Estimates, from a fitted model

For each compound: ML-estimated energy gap [eV]; ML-estimated Debye temperature θ_D [kelvins]; ML-estimated atomic volume Ω [Å³]; ML-estimated thermal conductivity κ [W/(m K)]
Na₂ZrTeO₆, 3.64 577 11.91 3.73
AlGa₃AsP₃, 2.22 418 20.8 16.2
Na₂Hg₃(SnTe₄)₂, 0.90 120 33.4 0.438
Ca2Mg5V4B2O20, 3.38 562 11.34 2.92
Si0.04Sn0.96F2 (Pnma), 4.35 156 18.02 1.20
Sn₃Si(SbSe₄)₂, 1.04 183 27.0 0.55
Cd₀.₄₁Ca₀.₅₉O, 3.78 468 13.41 4.67
cubic NaRb₂BiCl₆ (Fm3̄m), 3.18 180 30.6 0.52
KHoTe0.76Se1.24, 2.56 213 30.9 1.91
SrCrLiPd₂F₁₀, 2.86 316 13.29 1.42
K3Y0.98Ce0.02P2O8, 7.61 423 14.75 1.88
BiI₀.₅₈Br₀.₄₂, 0.14 105 36.6 0.59
Tb4GaAs0.03Sb0.97S9, 2.22 280 21.9 0.83
orthorhombic Li₂HfCrS₆ (Pnn2), 1.29 317 18.70 1.40
P2S3, 3.11 226 23.1 2.91
Cs₀.₉₄Rb₀.₀₆SnI₃, 1.31 117 45.5 0.367